Machine-learning estimates, not calculations

wurtzite BeO [P63mc], P on O's site next to Sc on Be's site / ML-HSE06 (remark: shallow levels aren't counted) / (+/2+) thermodynamic transition level above the valence band edge: 2.39 eV
alpha-Al2O3 [R-3c], Mn on Al's site next to interstitial Li / ML-HSE06 (remark: shallow levels aren't counted) / (0/+) thermodynamic transition level above the valence band edge: 2.97 eV
MgO [Fm-3m], As on Mg's site next to Fe on Mg's site / ML-estimated HSE06 (remark: shallow levels aren't counted) / (2-/-) thermodynamic transition level above the valence band edge: 6.18 eV
2H-MoS2, Re_Mo-Ti_Mo associate / ML-estimated HSE06 (remark: shallow levels aren't counted) / (-/0) thermodynamic transition level above the valence band edge: 0.21 eV
β-Ga2O3, B_Ga-Mg_Ga associate / ML-HSE06 (remark: shallow levels aren't counted) / (0/+) thermodynamic transition level above the valence band edge: 0.63 eV
cubic GaAs, Be_Ga-H_i associate / surrogate HSE06 (remark: shallow levels aren't counted) / (2-/0) thermodynamic transition level above the valence band edge: 1.34 eV
c-In2O3, Mn_In-V_O associate / ML-HSE06 (remark: shallow levels aren't counted) / (2+/3+) thermodynamic transition level above the valence band edge: 0.56 eV
InGaZnO4 [P2/m], interstitial O next to interstitial vanadium (V, which isn't a vacancy), an ordered alloy / ML-estimated HSE06 (remark: shallow levels aren't counted) / (0/+) thermodynamic transition level above the valence band edge: 2.81 eV
polar orthorhombic HfO2 [Pca21], F_O-S_O associate / ML-predicted HSE06 (remark: shallow levels aren't counted) / (3+/5+) thermodynamic transition level above the valence band edge: 1.23 eV
HfZrO4 [Pc], Lu on Zr's site next to interstitial Zr, an ordered alloy / ML-predicted HSE06 (remark: shallow levels aren't counted) / (3-/2-) thermodynamic transition level above the valence band edge: 5.32 eV
4H-SiC, Mo_C-W_Si associate / ML-predicted HSE06 (remark: shallow levels aren't counted) / (3+/4+) thermodynamic transition level above the valence band edge: 0.34 eV
hexagonal GaN, I_N-W_Ga associate / surrogate HSE06 (remark: shallow levels aren't counted) / (0/+) thermodynamic transition level above the valence band edge: 2.83 eV
h-BN [P63/mmc], Li on B's site next to Ta on B's site / ML-HSE06 (remark: shallow levels aren't counted) / (-/0) thermodynamic transition level above the valence band edge: 3.78 eV
zinc-blende GaP [F-43m], C on P's site next to W on Ga's site / ML-predicted HSE06 (remark: shallow levels aren't counted) / (0/+) thermodynamic transition level above the valence band edge: 0.99 eV
tetragonal TiSrO3 [I4/mcm], Mo_Sr-Y_Ti associate / surrogate HSE06 (remark: shallow levels aren't counted) / (2+/3+) thermodynamic transition level above the valence band edge: 1.32 eV
monoclinic ZrO2 [P21/c], Sc_Zr-Na_i associate / surrogate HSE06 (remark: shallow levels aren't counted) / (0/+) thermodynamic transition level above the valence band edge: 0.4 eV
alpha-quartz SiO2 [P3221], C_Si-Y_Si associate / estimated HSE06 (remark: shallow levels aren't counted) / (+/2+) thermodynamic transition level above the valence band edge: 0.07 eV
β-Si3N4 [P63/m], P on Si's site next to Zr on Si's site / ML-estimated HSE06 (remark: shallow levels aren't counted) / (2-/-) thermodynamic transition level above the valence band edge: 4.73 eV
rutile TiO2, La_Ti-Fe_i associate / ML-estimated HSE06 (remark: shallow levels aren't counted) / (-/0) thermodynamic transition level above the valence band edge: 3.16 eV
zincblende InP, Y_In-C_i associate / surrogate HSE06 (remark: shallow levels aren't counted) / (+/2+) thermodynamic transition level above the valence band edge: 0.5 eV
diamond-cubic Ge [Fd-3m], P_Ge-Mn_i associate / surrogate HSE06 (remark: shallow levels aren't counted) / (+/2+) thermodynamic transition level above the valence band edge: 0.29 eV